Estimated by a model fitted to DFT

[surrogate r2SCAN+rVV10] Im-3m Ta(100) on Pm-3n V3Si(100): work of separation per unit area = 4.9 J/m²